Estimated by a model fitted to DFT

compound & method & remark & result \\
\hline
film of cubic MgAg(110) on rhombohedral RbLaSe₂(101̄4) & ML-r2SCAN+rVV10 & this method failed a lab check: work of separation & interface separation energy 0.74 J/m^2 \\
film of orthorhombic Nb₅B₆(010) on cubic YZn(100) & ML-r2SCAN+rVV10 & - & interface separation energy 3.71 J/m^2 \\
film of cubic ZnSe₂(100) on tetragonal CuAlS₂(110) & ML-r2SCAN+rVV10 & - & interface separation energy 0.42 J/m^2 \\
film of cubic Pb(100) on cubic V₃Si(100) & ML-r2SCAN+rVV10 & - & interface separation energy 2.17 J/m^2 \\
P213 PtAl(110) on P6222 NbGe2(10-10) & ML-r2SCAN+rVV10 & - & interface separation energy 3.39 J/m^2 \\
film of cubic TbZn(110) on cubic PdAs₂(100) & ML-r2SCAN+rVV10 & - & interface separation energy 2.54 J/m^2 \\
film of trigonal La₂O₂S(011̄1) on cubic BaO(100) & ML-r2SCAN+rVV10 & - & interface separation energy 0.77 J/m^2 \\
film of cubic ThGe(100) on cubic LaSe(100) & ML-r2SCAN+rVV10 & - & interface separation energy 1.93 J/m^2 \\
Ia-3 La2O3(110) on Pna21 BiInO3(100) & ML-r2SCAN+rVV10 & - & interface separation energy 1.37 J/m^2 \\
film of orthorhombic ZrGe₂(010) on cubic PtIn₂(110) & ML-r2SCAN+rVV10 & - & interface separation energy 2.13 J/m^2 \\
film of cubic Nb(111) on trigonal PtTe₂(0001) & ML-r2SCAN+rVV10 & - & interface separation energy 2.36 J/m^2 \\
film of cubic LiTl(110) on cubic La(100) & ML-r2SCAN+rVV10 & - & interface separation energy 1.49 J/m^2 \\
film of monoclinic TaTe₂(201̄) on hexagonal Mg(0001) & ML-r2SCAN+rVV10 & - & interface separation energy 0.72 J/m^2 \\
film of tetragonal MnPd(110) on cubic Pd(100) & ML-r2SCAN+rVV10 & - & interface separation energy 3.87 J/m^2 \\
Pb(001) on Nb-ended Nb2AlC(0001) (211 MAX structure) & ML-r2SCAN+rVV10 & this method has passed no lab check, and failed one on pairs that react & work of interfacial separation per unit area 2.57 J/m^2 \\
Fm-3m Al(110) on R32 Ni3S2(10-11) & ML-r2SCAN+rVV10 & - & interface separation energy 1.84 J/m^2 \\
film of cubic YNi₂(100) on cubic Ir(111) & ML-r2SCAN+rVV10 & - & interface separation energy 4.38 J/m^2 \\
film of tetragonal Cu₂ZnSiTe₄(001) on cubic IrAs₃(100) & ML-r2SCAN+rVV10 & - & interface separation energy 0.7 J/m^2 \\
I41/amd Sn(110) on C2/m Gd3BiO3(001) & ML-r2SCAN+rVV10 & this method failed a lab check: work of separation & interface separation energy 0.83 J/m^2 \\
P6/mmm YSi2(10-11) on Cmcm Ta3N5(001) & ML-r2SCAN+rVV10 & this method failed a lab check: work of separation & interface separation energy 1.93 J/m^2 \\
film of orthorhombic Cr₃C₂(100) on hexagonal TaS₂(0001) & ML-r2SCAN+rVV10 & - & interface separation energy 2.54 J/m^2 \\
film of trigonal BaMg₂As₂(0001) on cubic GaP(110) & ML-r2SCAN+rVV10 & - & interface separation energy 0.83 J/m^2 \\
film of orthorhombic CuSe₂(101) on rhombohedral Ba₂NF(101̄4) & ML-r2SCAN+rVV10 & this method failed a lab check: work of separation & interface separation energy 1.08 J/m^2 \\
film of monoclinic BiO₂(100) on cubic MgIn₂S₄(100) & ML-r2SCAN+rVV10 & - & interface separation energy 0.9 J/m^2 \\
film of tetragonal Sn(110) on tetragonal LaOBr(001) & ML-r2SCAN+rVV10 & this method failed a lab check: work of separation & interface separation energy 0.34 J/m^2 \\
film of cubic NaBr(110) on tetragonal LaCuOSe(102) & ML-r2SCAN+rVV10 & - & interface separation energy 0.59 J/m^2 \\
film of tetragonal LaOCl(001) on rhombohedral NaYS₂(0001) & ML-r2SCAN+rVV10 & - & interface separation energy 0.24 J/m^2 \\
film of tetragonal V₃B₂(100) on orthorhombic BaAg₂(011) & ML-r2SCAN+rVV10 & - & interface separation energy 2.11 J/m^2 \\
B-terminated aluminium diboride-structured MgB₂(101̄4)–Sb(0001) interface & ML-r2SCAN+rVV10 & this method has passed no lab check, and failed one on pairs that react & work of interfacial separation per unit area 0.57 J/m^2 \\
film of cubic Pd(100) on monoclinic Ag₂ZnSiO₄(010) & ML-r2SCAN+rVV10 & this method failed a lab check: work of separation & interface separation energy 1.73 J/m^2 \\
film of orthorhombic GaO₂H(100) on rhombohedral LiRhO₂(101̄4) & ML-r2SCAN+rVV10 & - & interface separation energy 1 J/m^2 \\
Fm-3m ThN(111) on P63mc AlN(0001)B & ML-r2SCAN+rVV10 & this method failed a lab check: work of separation & interface separation energy 3.18 J/m^2 \\